Within ML-r²SCAN+rVV10, 1L Sb2Te3/CoSi2(110) is found to have a unrelaxed work of separation of 1.2 J/m².

Within ML-r²SCAN+rVV10, monolayer SnSe2 on Cd(0001) is found to have a unrelaxed work of separation of 0.7 J/m².

1L SnO/Ga(010) was studied in ML-r²SCAN+rVV10, where its unrelaxed work of separation equals 1.0 J/m².

Within ML-r²SCAN+rVV10, 1L GeS/Cu(110) is found to have a unrelaxed work of separation of 1.7 J/m².

monolayer WSi2N4 on W(100) was studied in ML-r²SCAN+rVV10, where its unrelaxed work of separation equals 1.1 J/m².

1L BiOCl/Ti3C2Cl2 was studied in ML-r²SCAN+rVV10, where its unrelaxed work of separation equals 0.2 J/m².

Within ML-r²SCAN+rVV10, 1L MoSSe (Se side down)/Mg(10-10) is found to have a unrelaxed work of separation of 0.5 J/m².

Within ML-r²SCAN+rVV10, 1L PtSe2/Zn(10-10) is found to have a unrelaxed work of separation of 0.5 J/m².